Estimates from a network trained on simulations for materials that may not exist (not simulated directly)

C28H10F10 (No. 2)
functional: ML-r2SCAN + SOC
conduction-band spin-splitting coefficient α: 0.0000 eV Å